amorphous Fe58B33C9 was studied in ML-r2SCAN meta-GGA (remark: a learned potential made the glass), where its formation energy equals 0.07 eV/atom.
Within ML-r²SCAN+rVV10, amorphous Ca26.7Sr13.3Si7.6O46.6N5.8 (remark: a learned potential made the glass) is found to have a formation energy of -2.88 eV/atom.
amorphous C64Zr36 was studied in ML-r2SCAN meta-GGA (remark: a learned potential made the glass), where its formation energy equals -0.33 eV/atom.
amorphous C-H-Fe (19 at.% H and 15 at.% Fe, balance C, mass density 2.399 g cm⁻³) was studied in ML-r²SCAN+rVV10 (remark: a learned potential made the glass), where its formation energy equals 0.40 eV/atom.
Within ML-r²SCAN+rVV10, amorphous Se-Ge-S (21 at.% Ge and 18 at.% S, balance Se) (remark: a learned potential made the glass) is found to have a formation energy of -0.11 eV/atom.
amorphous Fe-Co-B-Zr (34 at.% Co, 16 at.% B and 6 at.% Zr, balance Fe) was studied in ML-r2SCAN meta-GGA (remark: a learned potential made the glass), where its formation energy equals -0.01 eV/atom.
amorphous Zr-Nb-O (cation ratio Zr:Nb = 58:42) was studied in ML-r²SCAN+rVV10 (remark: a learned potential made the glass), where its formation energy equals -3.30 eV/atom.
amorphous Se-Ge-Te-In (20 at.% Ge, 20 at.% Te and 16 at.% In, balance Se) was studied in ML-r²SCAN+rVV10 (remark: a learned potential made the glass), where its formation energy equals -0.26 eV/atom.
Within ML-r²SCAN+rVV10, amorphous Hf43Al38Si19 oxynitride with 50% N (remark: a learned potential made the glass) is found to have a formation energy of -2.37 eV/atom.
amorphous W-Nb-Si-O (cation ratio W:Nb:Si = 63:29:8) was studied in ML-r²SCAN+rVV10 (remark: a learned potential made the glass), where its formation energy equals -2.39 eV/atom.
amorphous Se-Sb-As (23 at.% Sb and 3 at.% As, balance Se) was studied in ML-r²SCAN+rVV10 (remark: a learned potential made the glass), where its formation energy equals -0.06 eV/atom.
amorphous Al74Mg26 oxide was studied in ML-r²SCAN+rVV10 (remark: a learned potential made the glass), where its formation energy equals -3.16 eV/atom.
amorphous Ge-Te-Sn-Sb (37 at.% Te, 9 at.% Sn and 7 at.% Sb, balance Ge) was studied in ML-r²SCAN+rVV10 (remark: a learned potential made the glass), where its formation energy equals 0.06 eV/atom.
amorphous Sn-Mg-Zn-Al-O (cation ratio Sn:Mg:Zn:Al = 37:25:23:15) was studied in ML-r²SCAN+rVV10 (remark: a learned potential made the glass), where its formation energy equals -2.19 eV/atom.
Within ML-r²SCAN+rVV10, amorphous La-S-Se-Te (19 at.% S, 14 at.% Se and 13 at.% Te, balance La) (remark: a learned potential made the glass) is found to have a formation energy of -1.69 eV/atom.
amorphous (Hf0.54Zr0.3Si0.16)O2 was studied in ML-r²SCAN+rVV10 (remark: a learned potential made the glass), where its formation energy equals -3.58 eV/atom.
Within ML-r2SCAN meta-GGA, amorphous P-B-Ti (23 at.% B and 7 at.% Ti, balance P) (remark: a learned potential made the glass) is found to have a formation energy of -0.19 eV/atom.
amorphous Se-Ga-S (24 at.% Ga and 18 at.% S, balance Se) was studied in ML-r²SCAN+rVV10 (remark: a learned potential made the glass), where its formation energy equals -0.31 eV/atom.
Within ML-r²SCAN+rVV10, amorphous Se-Ga-Si-Pb (32 at.% Ga, 14 at.% Si and 6 at.% Pb, balance Se) (remark: a learned potential made the glass) is found to have a formation energy of -0.44 eV/atom.
Within ML-r2SCAN meta-GGA, amorphous Zr-Ta-Ni-Bi (15 at.% Ta, 14 at.% Ni and 5 at.% Bi, balance Zr) (remark: a learned potential made the glass) is found to have a formation energy of -0.03 eV/atom.
Within ML-r²SCAN+rVV10, amorphous Hf-Zr-Nb-O (cation ratio Hf:Zr:Nb = 47:42:11) (remark: a learned potential made the glass) is found to have a formation energy of -3.59 eV/atom.
Within ML-r²SCAN+rVV10, amorphous Mg43Sc41Al9B7 oxynitride with 38% N (remark: a learned potential made the glass) is found to have a formation energy of -2.49 eV/atom.
amorphous Co88Hf12 oxide was studied in ML-r²SCAN+rVV10 (remark: a learned potential made the glass), where its formation energy equals -1.92 eV/atom.
amorphous Co53Fe38Y9 was studied in ML-r2SCAN meta-GGA (remark: a learned potential made the glass), where its formation energy equals 0.04 eV/atom.
amorphous Hf-Mg-Al-O (cation ratio Hf:Mg:Al = 79:14:7) was studied in ML-r²SCAN+rVV10 (remark: a learned potential made the glass), where its formation energy equals -3.62 eV/atom.
amorphous Se-Ge-As (28 at.% Ge and 12 at.% As, balance Se) was studied in ML-r²SCAN+rVV10 (remark: a learned potential made the glass), where its formation energy equals -0.15 eV/atom.
amorphous B18P18O48N16 was studied in ML-r²SCAN+rVV10 (remark: a learned potential made the glass), where its formation energy equals -2.01 eV/atom.
amorphous Zr-W-Ta-O (cation ratio Zr:W:Ta = 47:45:8) was studied in ML-r²SCAN+rVV10 (remark: a learned potential made the glass), where its formation energy equals -2.88 eV/atom.
Within ML-r²SCAN+rVV10, amorphous Zr-W-O (cation ratio Zr:W = 77:23) (remark: a learned potential made the glass) is found to have a formation energy of -3.25 eV/atom.
Within ML-r²SCAN+rVV10, amorphous Zr25.8La7.2Hf6.8O28.9N31.3 (remark: a learned potential made the glass) is found to have a formation energy of -2.62 eV/atom.
amorphous Se-Si-Ga (35 at.% Si and 20 at.% Ga, balance Se) was studied in ML-r²SCAN+rVV10 (remark: a learned potential made the glass), where its formation energy equals -0.28 eV/atom.
Within ML-r²SCAN+rVV10, amorphous Si92P8 oxynitride with 7% N (remark: a learned potential made the glass) is found to have a formation energy of -2.75 eV/atom.